Neural-network predictions for real and hypothetical materials:

Compound  Symmetry  Method  Distance to the next conduction band of its spin [eV]
CuPtUO6  P42nm  ML-r²SCAN  0.01
Ca8Zn12Cr5S5N20  P-1  ML-r2SCAN+rVV10  0.05
C6H12CrP2O8  Fdd2  ML-r2SCAN+rVV10  0.00
Ti3MnSr4O12  #166  ML-r2SCAN+U  0.00
WNiSrBaO6  #15  ML-r2SCAN+U  0.02
MnCaCs8F12  #84  ML-r2SCAN+U  0.61
RaNi2P2O8  #148  ML-r2SCAN+U  0.02
MoLiNaCl6  #163  ML-r2SCAN+U  0.02
FeTe2O8  #12  ML-r2SCAN+U+rVV10  0.97
ScEuLa2O4F4  #25  ML-r²SCAN  1.93
Mo3Fe3TmBa2O15  #42  ML-r2SCAN+U  0.05
Ca3MoNb2Ti2O12  P1  ML-r2SCAN+U  0.07